Machine-learned estimates follow: all values approximate what the named method would give, and none is a calculation or measurement. Some random noise has been added.

What does ML-HSE06 give for the defect-defect binding energy of the Se_Sb substitutional defect and an interstitial Ni atom side by side in GaSb (remark: all defects neutral)? about 0.4 eV.
The short answer is that the ML-r2SCAN work of separation (relaxed, with the impurity staying on whichever surface gives the lower energy) for a layer of V(110) on a substrate of Hf-ended orthorhombic perovskite-type SrHfO3(101) with 5.3 atoms/nm² of C sandwiched between them (remark: not checked against measurements) is about 1.46 J/m².
In ML-HSE06, the neutral-state binding energy associated with Pt at a site normally held by W immediately neighbouring Ga on the W sublattice in monolayer WSe2 is 1.2 eV.
If ML-r2SCAN+rVV10 is used for Hf-ended HfB2(0001) (aluminium diboride structure) coated with Zr(0001), with 6.7e14 Ti atoms per square centimetre at the boundary (remark: this method has passed no lab check, and failed one on pairs that react), the resulting relaxed work of separation is 4.3 J/m2.
System: Co at an interstitial site immediately neighbouring the Zn-on-Si substitution in SiGe, ordered as zinc blende (the real alloy is random) (remark: all defects neutral); functional: ML-HSE06; defect-defect binding energy: 1.6 eV.
As for the NbAl3 (D022)/Si(111) interface with interstitial Pd (remark: an idealized interface), the interfacial dopant segregation energy with ML-r2SCAN comes out at -2.08 eV.
Modelling the defect in silicon made by adding one Ag atom in an interstitial position to a vacancy decorated with four Zn on adjacent substitutional sites with ML-HSE06, one finds that the trap binding energy (last interstitial only, all species neutral, positive if trapped) is 2.8 eV.
The binding energy (neutral pair relative to its separate neutral parts, positive if bound) that ML-HSE06 assigns to substitutional H on the O site adjacent to the N interstitial in BeO is 5.4 eV.
Applied to the Nb-on-W substitution as a nearest neighbour of the S-on-Se substitution in bulk 2H-WSe2, ML-HSE06 gives the pair stabilization energy (energy saved by combining two neutral defects into a neutral complex) as about 0.4 eV.
System: a defect pair in SiGe with Au at a site normally held by Ge next to the Cu_i defect (remark: all defects neutral); functional: ML-HSE06; defect-defect binding energy: 1.5 eV.
Note that the ML-r2SCAN+rVV10 relaxed interfacial work of separation for Sn(100) bonded to B-ended aluminium diboride-type HfB2(0001) with H at an areal density of 8.8 nm^-2 in between (remark: this method has passed no lab check, and failed one on pairs that react) is 0.7 J/m².
For a system consisting of the Al3Sc(111)/FeB-type TiSi(001) interface after the addition of 9.9e14 atoms/cm² of N (remark: this method has passed no lab check, and failed one on pairs that react), the ML-r2SCAN+rVV10 work of separation (relaxed separated slabs minus the joined interface, per unit area, with the impurity on its preferred side) is about 1.4 J/m².
Within ML-r2SCAN, the work of separation after relaxation for a layer of Nb(110) on a substrate of B-ended Ta2B(001) (CuAl2 structure) with an amount of B equivalent to 3/4 ML sandwiched between them (remark: not checked against measurements) comes to about 4.6 J/m².
For reference, the ML-HSE06 pair dissociation energy (energy needed to split the neutral pair into isolated neutral defects) for a pair of adjacent defects in HfO2 (P21/c) comprising one N atom in place of a host O atom and Al substituting for Hf is 0.4 eV.
